Within ML-r2SCAN, a LaPt₂ contact to GaN(101̄0) is found to have an interface energy of 0.92 J/m². Within ML-r2SCAN, a neutral cobalt vacancy (V_Co) in Fe₃Co₄Ge [Im3̄m] (Co-rich) is found to have a formation energy of 1.39 eV. Mn₂Au(001)/NbIr₃(111) was studied in ML-r2SCAN+rVV10 (remark: this method failed a lab check), where its work of separation equals 4.27 J/m². The (110) surface of YOs2P2 [I4/mmm] was studied in ML-r2SCAN, where its surface energy equals 1.59 J/m2. Within ML-r2SCAN, quasi-harmonic to first order, V₂Ni₃SnO₇ [P6₃/mmc] is found to have a mean linear thermal expansion at 300 K by r2SCAN of 7.1 10⁻⁶/K. Zn migration by the vacancy mechanism in BeZn32Cd7S40 [I-4m2] (charge: 2, path: the easiest) was studied in ML-HSE06 on a learned potential's paths, where its migration barrier equals 1.38 eV. Rb6PbBr8 [R-3] was studied in ML-HSE06, where its estimated band gap equals 4.92 eV. Cd on As's site in CdAsO2Cl [P21/m] was studied in ML-HSE06 (remark: further charges may be stable), where its transition level above valence band (0/-1) equals 0.92 eV.